Sr2Bi2O2Se3 (C2/m), La on Sr's site, in the growth that favours it most
functional: ML-r2SCAN with HSE06 band edges
remark: further charges may be stable
formation energy with Fermi level at valence band top (charge -1): 2.78 eV